## a-Ga–Si–Te–Se (26 at.% Ga, 25 at.% Si, 32 at.% Te and 17 at.% Se)
ML-r2SCAN+D3 results
remark: a learned potential made the glass
estimated band gap (tail states excluded): 1.58 eV

## a-Ge–Si–Sb–Se (26 at.% Ge, 10 at.% Si, 14 at.% Sb and 50 at.% Se)
ML-r2SCAN+D3 results
remark: a learned potential made the glass
estimated band gap (tail states excluded): 1.46 eV

## amorphous Al69As31 oxynitride with 30% N
ML-DFT-HSE06 results
remark: a learned potential made the glass
estimated Eg including tail states: 3.76 eV

## Pt–Ga–Sb amorphous alloy (89 at.% Pt, 5 at.% Ga and 6 at.% Sb)
ML-DFT-HSE06 results
remark: a learned potential made the glass
estimated band gap (tail states excluded): 3.01 eV

## amorphous Sb46La44Ca10 oxide
ML-DFT-HSE06 results
remark: a learned potential made the glass
estimated Eg including tail states: 4.34 eV

## a-AlMgScOx (Al:Mg:Sc = 69:20:11)
ML-DFT-HSE06 results
remark: a learned potential made the glass
estimated Eg including tail states: 5.12 eV

## amorphous Si54Se37Ga9
ML-r2SCAN+D3 results
remark: a learned potential made the glass
estimated band gap (tail states excluded): 1.72 eV

## a-Ga–Si–Sb–Se (9 at.% Ga, 11 at.% Si, 16 at.% Sb and 64 at.% Se)
ML-r2SCAN+D3 results
remark: a learned potential made the glass
estimated band gap (tail states excluded): 1.79 eV

## a-TaLaOx (Ta:La = 55:45)
ML-DFT-HSE06 results
remark: a learned potential made the glass
estimated Eg including tail states: 4.97 eV

## a-SiTiYTaOx (Si:Ti:Y:Ta = 38:27:17:18)
ML-DFT-r2SCAN results
remark: a learned potential made the glass
estimated Eg including tail states: 3.33 eV

## amorphous Si62La38 oxynitride with 21% N
ML-DFT-r2SCAN results
remark: a learned potential made the glass
estimated Eg including tail states: 3.50 eV

## a-Si–Sb–Se (33 at.% Si, 6 at.% Sb and 61 at.% Se)
ML-r2SCAN+D3 results
remark: a learned potential made the glass
estimated band gap (tail states excluded): 2.17 eV

## amorphous Ge23As23Se54
ML-DFT-HSE06 results
remark: a learned potential made the glass
estimated band gap (tail states excluded): 2.09 eV

## a-As–Te–Se–S (23 at.% As, 43 at.% Te, 13 at.% Se and 21 at.% S)
ML-r2SCAN+D3 results
remark: a learned potential made the glass
estimated band gap (tail states excluded): 1.20 eV

## a-Al–Sb–Te–S (13 at.% Al, 37 at.% Sb, 37 at.% Te and 13 at.% S)
ML-DFT-HSE06 results
remark: a learned potential made the glass
estimated band gap (tail states excluded): 1.52 eV

## a-MgSiAlOx (Mg:Si:Al = 41:41:18)
ML-DFT-HSE06 results
remark: a learned potential made the glass
estimated Eg including tail states: 5.35 eV

## a-SrSiLaOx (Sr:Si:La = 49:27:24)
ML-DFT-HSE06 results
remark: a learned potential made the glass
estimated Eg including tail states: 4.89 eV

## a-Ge–Se–S (36 at.% Ge, 49 at.% Se and 15 at.% S)
ML-r2SCAN+D3 results
remark: a learned potential made the glass
estimated band gap (tail states excluded): 1.69 eV

## a-AlTaYOx (Al:Ta:Y = 56:23:21)
ML-DFT-HSE06 results
remark: a learned potential made the glass
estimated Eg including tail states: 5.14 eV

## amorphous lanthanum aluminum scandium oxide (Al/(La+Al+Sc) = 0.34, Sc/(La+Al+Sc) = 0.16)
ML-DFT-HSE06 results
remark: a learned potential made the glass
estimated Eg including tail states: 5.09 eV

## a-AlSiScOx (Al:Si:Sc = 68:23:9)
ML-DFT-HSE06 results
remark: a learned potential made the glass
estimated Eg including tail states: 5.52 eV

## amorphous Ge27Ga9Te64
ML-r2SCAN+D3 results
remark: a learned potential made the glass
estimated band gap (tail states excluded): 0.94 eV

## a-Si-Mg-O-N (cation ratio Si:Mg = 66:34, N/(N+O) = 0.12)
ML-DFT-HSE06 results
remark: a learned potential made the glass
estimated Eg including tail states: 4.70 eV

## a-Si-Al-Y-O-N (cation ratio Si:Al:Y = 45:44:11, N/(N+O) = 0.16)
ML-DFT-r2SCAN results
remark: a learned potential made the glass
estimated Eg including tail states: 3.72 eV

## amorphous Ge11Te89
ML-DFT-HSE06 results
remark: a learned potential made the glass
estimated band gap (tail states excluded): 1.17 eV

## amorphous Ge63Te37
ML-DFT-HSE06 results
remark: a learned potential made the glass
estimated band gap (tail states excluded): 1.28 eV

## a-SiScSrOx (Si:Sc:Sr = 69:22:9)
ML-DFT-HSE06 results
remark: a learned potential made the glass
estimated Eg including tail states: 5.67 eV

## a-Ge–Sb–Te–S (8 at.% Ge, 20 at.% Sb, 45 at.% Te and 27 at.% S)
ML-DFT-HSE06 results
remark: a learned potential made the glass
estimated band gap (tail states excluded): 1.51 eV

## amorphous Si58Sc42 oxide
ML-DFT-HSE06 results
remark: a learned potential made the glass
estimated Eg including tail states: 5.59 eV

## a-SiAlTaOx (Si:Al:Ta = 55:38:7)
ML-DFT-HSE06 results
remark: a learned potential made the glass
estimated Eg including tail states: 5.42 eV

## a-Ta-Si-Mg-O-N (cation ratio Ta:Si:Mg = 45:38:17, N/(N+O) = 0.1)
ML-DFT-r2SCAN results
remark: a learned potential made the glass
estimated Eg including tail states: 3.19 eV

## amorphous Sb64Sr27Al9 oxynitride with 21% N
ML-DFT-HSE06 results
remark: a learned potential made the glass
estimated Eg including tail states: 3.06 eV